formula, space group, case, functional, result
RbSmO2, "P6_3/mmc, hexagonal", 300 K, ML-DFT (r2SCAN), monoisotopic lattice thermal conductivity 7.0 W/mK
CrGeTeO8, "C222_1, orthorhombic", -, ML-DFT (r2SCAN), static k value 7.3